Neural-network predictions for known or invented materials:

SrGd2O3 (space group Immm), Pt on Gd's site
functional: ML-DD-RSH-CAM
remark: further charges may be stable
charge-state transition level (+/0) referenced to the VBM: 0.38 eV